Estimated by a model fitted to DFT

α-Al2O3, Li on Al's site next to Nb on Al's site by surrogate HSE06 => binding energy associated with Li_Al(-2) + Nb_Al(+2) → Li_Al–Nb_Al(0) 2.17 eV
alpha-Ge, O_Ge-Sb_Ge complex by ML-HSE06 (remark: shallow levels aren't counted) => ε(+1/-1) − E_V 0.51 eV
polar orthorhombic HfO2, Te_O-Fe_i complex by ML-predicted HSE06 => binding energy (attraction positive) for Te_O(0) + Fe_i(+2) → Te_O–Fe_i(+2) 0.7 eV
low quartz (SiO2), S_O-F_i pair by ML-predicted HSE06 (remark: shallow levels aren't counted) => +3/+2 thermodynamic level (from VBM) 0.12 eV
rutile GeO2, interstitial Cr next to C substituting for Ge by ML-predicted HSE06 => charge-conserving binding energy for C_Ge(0) + Cr_i(+2) → C_Ge–Cr_i(+2) 1.65 eV
rhombohedral LaAlO3, Hf_Al-Na_Al complex by ML-estimated HSE06 (remark: shallow levels aren't counted) => transition level above valence band (+1/-1) 0.82 eV
c-In2O3, extra H atom between lattice sites immediately neighbouring the As-on-O substitution by estimated HSE06 (remark: shallow levels aren't counted) => transition level above valence band (+2/0) 1.57 eV
wurtzite AlN, substitutional Zr on the Al sublattice beside In in place of one Al atom by ML-estimated HSE06 => E_B (neutral) 0.08 eV
zinc-blende GaAs, Ag_Ga substitution paired with N substituting for As by ML-HSE06 => pair binding energy for a Fermi level at mid-gap 0.52 eV
zinc-blende CdTe, complex of an In atom occupying a Cd site and a Cu interstitial by estimated HSE06 (remark: shallow levels aren't counted) => location of ε(+2/0) above the valence band edge 1.47 eV
wurtzite GaN, Ag_Ga-Mg_Ga complex by surrogate HSE06 => binding energy (positive if they attract) (between neutral defects) 0.62 eV
4H-SiC, complex of the Cl-on-C substitution and substitutional Sn on the C site at nearest-neighbour separation by ML-HSE06 => binding energy of the complex formed via Cl_C(+2) + Sn_C(0) → Cl_C–Sn_C(+2) 0.14 eV